# Properties predicted by machine learning for materials that may not exist (not simulated directly)

ML-r2SCAN+U run on LiBi2NbO6 (space group Pa-3), (110) surface finished: ionization potential = 6.14 eV
ML-r2SCAN run on indium (space group I4/mmm), dilute Bi solute finished: heat of solution from its element = 0.36 eV
ML-r2SCAN+rVV10 run on LiSnP (space group P63mc) (remark: without LO-TO splitting) finished: top optical phonon = 372 cm⁻¹
ML-r2SCAN+rVV10 with HSE06 band edges run on Immm V3B4(001) on Pm-3m KMgF3(100) (remark: this method failed a lab check) finished: electron barrier = 2.56 eV
ML-r2SCAN+U, with HSE06's ε∞ run on MgCr4O10 (space group Amm2) finished: static permittivity = 8.1
ML-r2SCAN and HSE06 run on Sr4NiGe3Te4O24 (space group P312) finished: static permittivity = 9.2
ML-HSE06 run on H3Y3W2O12 (space group Ia-3d) finished: estimated band gap = 4.88 eV
ML-r2SCAN+U run on MnScAlO4 (space group R3m) finished: estimated band gap = 2.70 eV
ML-r2SCAN run on AgZr2CrO8 (space group C2/m) finished: hole mass = 2.10 m_e
ML-r2SCAN run on Ag3GaSnO5 (space group P-1), (10-2) slab finished: ionization potential = 5.60 eV
ML-HSE06 run on ordered Mg0.25Cd0.75Se (space group P-43m), antisite selenium on the cadmium sublattice (remark: further charges may be stable) finished: transition level above valence band (+1/0) = 0.63 eV
ML-r2SCAN+rVV10 run on Ca4Sb2O (001) on NaHF2 (01-12) (remark: this method failed a lab check) finished: work of separation = 0.45 J/m²